Estimated by a model fitted to DFT

compound & space group & case & theory & remark & result \\
\hline
ceria (CeO2) & Fm-3m & Sc on Ce's site next to interstitial Mn & ML-estimated HSE06 & shallow levels aren't counted & transition level above valence band (+4/+3) 1.07 eV \\
polar orthorhombic hafnium dioxide & Pca2$_1$ & Ba–Mg defect pair (BaHf–MgHf) & surrogate HSE06 & shallow levels aren't counted & transition level above valence band (0/-2) 1.44 eV \\
alpha-quartz silicon dioxide & - & Li–vacancy defect pair (LiSi–VO) & ML-HSE06 & shallow levels aren't counted & transition level above valence band (+2/+1) 0.13 eV \\
3C-carborundum & - & vacancy-mediated Ca diffusion on the C sublattice, doubly positive & ML-HSE06 & - & migration barrier 5.18 eV \\
w-aluminium nitride & - & Li–Co defect pair (Li$_{\mathrm{Al}}$–Co$_{\mathrm{i}}$) & surrogate HSE06 & shallow levels aren't counted & transition level above valence band (+1/0) 1.51 eV \\
monoclinic ZrO2 & P21/c & F on O's site next to I on O's site & ML-HSE06 & - & binding energy (positive if they attract) (F_O(0) + I_O(-1) + e⁻ → F_O–I_O(-2)) 0.66 eV \\
diamond-cubic germanium & - & Sb–C defect pair (Sb$_{\mathrm{Ge}}$–C$_{\mathrm{i}}$) & estimated HSE06 & shallow levels aren't counted & transition level above valence band (+1/0) 0.43 eV \\
β-Si3N4 & P63/m & C on N's site next to S on N's site & surrogate HSE06 & - & binding energy (positive if they attract) (C_N(-1) + S_N(+1) → C_N–S_N(0)) 0.81 eV \\
rutile titania & - & Mn–Sn defect pair (MnTi–SnTi) & ML-estimated HSE06 & shallow levels aren't counted & transition level above valence band (0/-1) 1.77 eV \\
LaAlO3 & R-3c & Fe migration by the interstitial mechanism, rhombohedral, charge 0 & ML-estimated r2SCAN & - & migration barrier 1.25 eV \\
wurtzite ZnO & P63mc & N on O's site next to interstitial N & ML-predicted HSE06 & - & binding energy (positive if they attract) (Fermi level at the conduction band's bottom) -0.34 eV \\
zincblende cadmium(II) telluride & - & B$_{\mathrm{i}}$ diffusion, net charge 0 & ML-predicted HSE06 & - & migration barrier 0.88 eV \\